Source of all values: a machine-learned model estimating the named method's output, not calculations or measurements. Some random noise has been added.

We report the ML-estimated HSE06 hybrid DFT complex binding energy for neutral defects (energy released on pairing) for a complex of a B-on-Hf substitution and a Mo interstitial defect (B_Hf–Mo_i) in m-hafnia as about 5.59 eV.
Q: What is the ML-estimated r2SCAN meta-GGA interfacial work of separation (both surfaces relaxed, impurity retained by the one that binds it more strongly) for baddeleyite-type ZrO₂(111) covered first with B at 1.38 monolayer coverage and then with Na(110) (remark: not checked against measurements)? A: 0.5 J m-2.
The ML-estimated r2SCAN meta-GGA number for the work of separation (relaxed separated slabs minus the joined interface, per unit area, with the impurity on its preferred side) of the Al(111)-on-Ti-terminated TiB₂(0001) interface carrying 1.4e15 atoms/cm² of S (remark: not checked against measurements) is about 2.0 J m-2.
Our ML-estimated HSE06 hybrid DFT estimate of the association energy for neutral defects (energy released on pairing) for a pair made of an interstitial Hf atom and an interstitial Sc atom in C-type Y2O3 is -0.6 eV.
The relaxed adhesion energy (work per area to split the interface, minimized over which surface keeps the impurity) for ThO₂(111) coated with Bi(0001), with O at 1.57 monolayer coverage at the boundary (remark: this method failed a lab check: a work of adhesion's change between two substrates), according to ML-estimated r2SCAN+rVV10, is 0.8 J m-2.
ML-estimated r2SCAN meta-GGA predicts the interfacial work of separation (both surfaces relaxed, impurity retained by the one that binds it more strongly) for an interface holding H at a coverage of 1/2 ML between Zn(0001) and rutile-type TiO₂(110) (remark: not checked against measurements) to be 0.2 J m-2.
For Ti₅Si₃(10-10) covered first with C at an areal density of 4.6 nm^-2 and then with W(110) (remark: this method has passed no lab check, and failed one on pairs that react), the ML-estimated r2SCAN+rVV10 relaxed work of separation (impurity left on the energetically preferred surface) is 5.1 J m-2.
